# Learned estimates of DFT results (not first-principles results)

| Crystal | Space group | Functional | Electron effective mass [m_e] |
|---|---|---|---|
| C11H12Cl2N2S2 | Fdd2 | ML-r²SCAN+rVV10 | 5.8 |
| BeH4KRb | P63 | ML-r²SCAN | 1.00 |
| Ag3GaSnO5 | P-1 | ML-r²SCAN+rVV10 | 0.37 |
| KLaO4Si | Pnma | ML-r²SCAN, without spin-orbit coupling, over all directions | 1.16 |